Machine-learning estimates, not calculations

gallium(III) nitride (GaN), sulfur–selenium complex (S_{N}–Se_{N})
functional: ML-estimated hybrid DFT (HSE06)
pair binding energy (energy released on pairing) for neutral pair from neutral constituents: -0.46 eV

silicon (Si), potassium–nitrogen complex (K_{i}–N_{i})
functional: surrogate hybrid DFT (HSE06)
pair binding energy (energy released on pairing) for K_{i}^+ + N_{i}^0 ⇌ (K_{i}–N_{i})^+: 0.66 eV

hexagonal lanthana in #164, arsenic–manganese complex (As_{O}–Mn_{i})
functional: ML-estimated hybrid DFT (HSE06)
pair binding energy (energy released on pairing) for As_{O}^- + Mn_{i}^+ ⇌ (As_{O}–Mn_{i})^0: 1 eV

4H-silicon carbide in #186, gallium–nitrogen complex (Ga_{Si}–N_{i})
functional: surrogate hybrid DFT (HSE06)
remark: shallow levels aren't counted
(-/2-) double acceptor level below the conduction band: 0.47 eV

gallium(III) arsenide (GaAs), chlorine–sodium complex (Cl_{i}–Na_{i})
functional: estimated hybrid DFT (HSE06)
pair binding energy (energy released on pairing) for Cl_{i}^+ + Na_{i}^+ ⇌ (Cl_{i}–Na_{i})^2+: 0 eV

β-gallium(III) oxide, rhenium interstitial migration, charge state +2
functional: ML-estimated hybrid DFT (HSE06)
migration barrier: 1.39 eV

bixbyite indium(III) oxide, tantalum–titanium complex (Ta_{In}–Ti_{In})
functional: estimated hybrid DFT (HSE06)
pair binding energy (energy released on pairing) for Ta_{In}^2+ + Ti_{In}^+ ⇌ (Ta_{In}–Ti_{In})^3+: -0.51 eV

ZnS in F-43m, N migration by the interstitial mechanism, zinc-blende, charge -3
functional: surrogate DFT (r2SCAN)
migration barrier: 1.68 eV

monoclinic hafnia, vacancy–lithium complex (V_{O}–Li_{i})
functional: ML-estimated hybrid DFT (HSE06)
pair binding energy (energy released on pairing) for V_{O}^- + Li_{i}^0 ⇌ (V_{O}–Li_{i})^-: 1.51 eV

alpha-Al2O3 in R-3c, Cl on O's site next to interstitial Cu
functional: ML-predicted hybrid DFT (HSE06)
pair binding energy (energy released on pairing) for Cl_{O}^+ + Cu_{i}^- ⇌ (Cl_{O}–Cu_{i})^0: 1.28 eV

tetragonal SrTiO3 in I4/mcm, Al on Sr's site next to interstitial H
functional: ML-estimated hybrid DFT (HSE06)
pair binding energy (energy released on pairing) for Al_{Sr}^0 + H_{i}^+ ⇌ (Al_{Sr}–H_{i})^+: 0.33 eV

rutile stannic oxide, carbon–hafnium complex (C_{Sn}–Hf_{Sn})
functional: surrogate hybrid DFT (HSE06)
pair binding energy (energy released on pairing) for EF = Ev + Eg/2: 0.42 eV

alpha-quartz SiO2 in P3221, Mg on Si's site next to interstitial Cr
functional: estimated hybrid DFT (HSE06)
pair binding energy (energy released on pairing) for EF = Ev + Eg/2: 3.06 eV

zincblende boron arsenide, V_{B}-mediated Lu_{B} diffusion, charge state +3
functional: ML-DFT (r2SCAN)
migration barrier: 3.84 eV

rhombohedral LAO, sodium–strontium complex (Na_{Al}–Sr_{La})
functional: ML-estimated hybrid DFT (HSE06)
pair binding energy (energy released on pairing) for Na_{Al}^2+ + Sr_{La}^- ⇌ (Na_{Al}–Sr_{La})^+: 0.58 eV

gallium antimonide (GaSb), rhenium interstitial migration, charge state 0
functional: ML-DFT (r2SCAN)
migration barrier: 0.9 eV

sinoite (disilicon dinitride oxide), carbon–calcium complex (C_{N}–Ca_{Si})
functional: surrogate hybrid DFT (HSE06)
pair binding energy (energy released on pairing) for C_{N}^0 + Ca_{Si}^+ ⇌ (C_{N}–Ca_{Si})^+: 1.49 eV

h-BN in P63/mmc, Nb on B's site next to Zn on B's site
functional: ML-hybrid DFT (HSE06)
pair binding energy (energy released on pairing) for Nb_{B}^0 + Zn_{B}^- ⇌ (Nb_{B}–Zn_{B})^-: 0.55 eV

HZO (HfZrO4) in #7, nitrogen–phosphorus complex (N_{O}–P_{O}), atomically ordered alloy
functional: ML-estimated hybrid DFT (HSE06)
remark: shallow levels aren't counted
(0/2-) transition level above the valence band: 3.28 eV

rutile GeO2 in P42/mnm, Al on Ge's site next to B on Ge's site
functional: ML-estimated hybrid DFT (HSE06)
pair binding energy (energy released on pairing) for Al_{Ge}^- + B_{Ge}^- ⇌ (Al_{Ge}–B_{Ge})^2-: -0.3 eV

anatase (titania), tantalum–nitrogen complex (Ta_{Ti}–N_{i})
functional: ML-hybrid DFT (HSE06)
pair binding energy (energy released on pairing) for Ta_{Ti}^+ + N_{i}^- ⇌ (Ta_{Ti}–N_{i})^0: 0.19 eV

2H-tungsten diselenide, sulfur–iron complex (S_{Se}–Fe_{i})
functional: ML-hybrid DFT (HSE06)
remark: shallow levels aren't counted
(2+/+) double donor level above the valence band: 0.45 eV

zinc(II) oxide (ZnO), carbon–yttrium complex (C_{O}–Y_{Zn})
functional: ML-hybrid DFT (HSE06)
pair binding energy (energy released on pairing) for C_{O}^4+ + Y_{Zn}^+ ⇌ (C_{O}–Y_{Zn})^5+: -1.38 eV

zircon-type hafnium orthosilicate, V_{O}-mediated Ga_{O} diffusion, charge state -1
functional: ML-predicted DFT (r2SCAN)
migration barrier: 3.68 eV